# Approximate values from a learned model for known or invented materials

Calculations on Zr$_{27}$Ba$_{9.5}$O$_{63.5}$ glass with ML-r2SCAN with HSE06's shift (remark: a learned potential made the glass; this method failed a lab check) yield a predicted Tauc gap energy E$_T$ of 5.24 eV.